Properties predicted by machine learning for possibly hypothetical materials (not simulated directly)

When amorphous Sn34In23Te43 is calculated with ML-r²SCAN+rVV10 (remark: a learned potential made the glass), the gravimetric density is 6.0 g/cc.
When melt-quenched amorphous S-Se-Te-Ba (28 at.% Se, 23 at.% Te and 16 at.% Ba, balance S) is calculated with ML-r²SCAN+rVV10 (remark: a learned potential made the glass), the gravimetric density is 4.5 g/cc.
When a-Co-B-W (26 at.% B and 7 at.% W, balance Co) is calculated with ML-r²SCAN (remark: a learned potential made the glass), the gravimetric density is 9.5 g/cc.
When melt-quenched amorphous magnesium silicon zirconium oxide (Si/(Mg+Si+Zr) = 0.35, Zr/(Mg+Si+Zr) = 0.05) is calculated with ML-r²SCAN+rVV10 (remark: a learned potential made the glass), the gravimetric density is 3.0 g/cc.
When a-Ni-B-W (28 at.% B and 12 at.% W, balance Ni) is calculated with ML-r²SCAN (remark: a learned potential made the glass), the gravimetric density is 10.2 g/cc.
When melt-quenched amorphous indium tin gallium zinc oxide (Sn/(In+Sn+Ga+Zn) = 0.17, Ga/(In+Sn+Ga+Zn) = 0.13, Zn/(In+Sn+Ga+Zn) = 0.07) is calculated with ML-r²SCAN+rVV10 (remark: a learned potential made the glass), the gravimetric density is 6.6 g/cc.
We ran ML-r²SCAN on amorphous Nb47Ti26Ta15W12 (remark: a learned potential made the glass) and found that its gravimetric density is 9.7 g/cc.
We ran ML-r²SCAN+rVV10 on melt-quenched amorphous Ag-Te (42 at.% Te, balance Ag) (remark: a learned potential made the glass) and found that its gravimetric density is 7.7 g/cc.
We ran ML-r²SCAN+rVV10 on melt-quenched amorphous Se-Te-As (42 at.% Te and 10 at.% As, balance Se) (remark: a learned potential made the glass) and found that its gravimetric density is 5.0 g/cc.
When amorphous Y50Nb28La11Al11 oxide is calculated with ML-r²SCAN+rVV10 (remark: a learned potential made the glass), the gravimetric density is 5.1 g/cc.
We ran ML-r²SCAN+rVV10 on amorphous Ag44Zr33In23 oxide (remark: a learned potential made the glass) and found that its gravimetric density is 6.6 g/cc.
We ran ML-r²SCAN+rVV10 on melt-quenched amorphous HfYSiON (18.5 at.% Hf, 17.7 at.% Y, 3.1 at.% Si, 42.5 at.% O and 18.2 at.% N) (remark: a learned potential made the glass) and found that its gravimetric density is 7.2 g/cc.
When melt-quenched amorphous Ta-Se-Zr (21 at.% Se and 3 at.% Zr, balance Ta) is calculated with ML-r²SCAN+rVV10 (remark: a learned potential made the glass), the gravimetric density is 13.8 g/cc.
When melt-quenched amorphous silicon sodium boron oxide (Na/(Si+Na+B) = 0.43, B/(Si+Na+B) = 0.05) is calculated with ML-r²SCAN+rVV10 (remark: a learned potential made the glass), the gravimetric density is 2.4 g/cc.
We ran ML-r²SCAN+rVV10 on amorphous Ge18Sb22Te54Se6 (remark: a learned potential made the glass) and found that its gravimetric density is 5.6 g/cc.
We ran ML-r²SCAN+rVV10 on melt-quenched amorphous ZnZrAlSiON (13.4 at.% Zn, 10.9 at.% Zr, 9.7 at.% Al, 6.5 at.% Si, 53 at.% O and 6.5 at.% N) (remark: a learned potential made the glass) and found that its gravimetric density is 4.4 g/cc.
We ran ML-r²SCAN+rVV10 on amorphous Al62Sc18Ni12Ba8 oxide (remark: a learned potential made the glass) and found that its gravimetric density is 3.7 g/cc.
When melt-quenched amorphous SiAlZrON (23.7 at.% Si, 10.7 at.% Al, 2.6 at.% Zr, 51.7 at.% O and 11.3 at.% N) is calculated with ML-r²SCAN+rVV10 (remark: a learned potential made the glass), the gravimetric density is 2.8 g/cc.
When melt-quenched amorphous Zn-P-Ge-S (26 at.% P, 14 at.% Ge and 11 at.% S, balance Zn) is calculated with ML-r²SCAN+rVV10 (remark: a learned potential made the glass), the gravimetric density is 4.7 g/cc.
We ran ML-r²SCAN+rVV10 on melt-quenched amorphous potassium aluminum phosphorus boron oxide (Al/(K+Al+P+B) = 0.4, P/(K+Al+P+B) = 0.15, B/(K+Al+P+B) = 0.04) (remark: a learned potential made the glass) and found that its gravimetric density is 2.5 g/cc.
When melt-quenched amorphous germanium indium aluminum oxide (Ge$_{0.82}$In$_{0.11}$Al$_{0.07}$O$_{1.91}$) is calculated with ML-r²SCAN+rVV10 (remark: a learned potential made the glass), the gravimetric density is 4.0 g/cc.
When melt-quenched amorphous sodium titanium hafnium oxide (Na$_{0.8}$Ti$_{0.11}$Hf$_{0.09}$O$_{0.8}$) is calculated with ML-r²SCAN+rVV10 (remark: a learned potential made the glass), the gravimetric density is 3.6 g/cc.
When a-Mo-Ca-Zr (31 at.% Ca and 26 at.% Zr, balance Mo) is calculated with ML-r²SCAN (remark: a learned potential made the glass), the gravimetric density is 5.0 g/cc.
When melt-quenched amorphous tantalum lanthanum aluminum oxide (La/(Ta+La+Al) = 0.32, Al/(Ta+La+Al) = 0.18) is calculated with ML-r²SCAN+rVV10 (remark: a learned potential made the glass), the gravimetric density is 6.8 g/cc.